Calculated results with some random noise added

[approximate HSE06] rutile GeO2 in P42/mnm, complex of a single Al atom replacing Ge and substitutional Ga on the Ge site at nearest-neighbour separation (remark: the host may rearrange around Al_Ge–Ga_Ge(+1)): ε(+1/0) referenced to the valence band edge = -0.23 eV